Rough figures, taken from calculations and perturbed at random

Crystal; System; Theory; Binding energy (positive if they attract) (F_O(-1) + Sc_Hf(-1) → F_O–Sc_Hf(-2)) [eV]
polar orthorhombic HfO2; Sc-on-Hf substitution and F occupying one O site on neighbouring sites; approximate HSE06; 0.58